Neural-network predictions for materials that may not exist (not simulated directly):

| Formula | Space group | Method | Remark | Result |
|---|---|---|---|---|
| NdMg | Cmcm | ML-r²SCAN | without LO-TO splitting | highest-frequency Γ mode without LO–TO splitting 229 cm⁻¹ |
| Mn7Ga3Fe14N6 | Pmc21 | ML-r²SCAN | - | enthalpy of formation -0.20 eV atom⁻¹ |
| Mg2CdZn2Se5 | I-4m2, no. 119 | ML-r²SCAN | - | shear modulus of elasticity 20.8 GPa |
| a-GeO2–ZrO2–In2O3–ZnO (59.1 mol% GeO2, 22.6 mol% ZrO2, 7.5 mol% In2O3, 10.8 mol% ZnO) | - | ML-r²SCAN with HSE06's shift | a learned potential made the glass; this method failed a lab check | predicted Tauc optical gap 4.23 eV |
| Sr (001)/corundum-type Al2O3 (0001) interface | - | ML-r²SCAN+rVV10 with HSE06 band edges | - | Schottky barrier to the conduction band 2.66 eV |
| BaDy4UO10 | Pmn21, no. 31 | ML-r²SCAN | without LO-TO splitting | highest-frequency Γ mode without LO–TO splitting 730 cm⁻¹ |
| NaScO2 (0001)/rhombohedral CuAlO2 (11-20) heterojunction, coincidence cell 2 | - | ML-r²SCAN+rVV10 with HSE06 band edges | - | VBO (NaScO2 relative to CuAlO2) 0.85 eV |
| BaNb2O6 | C222 | ML-LDA | without LO-TO splitting | highest-frequency Γ mode without LO–TO splitting 903 cm⁻¹ |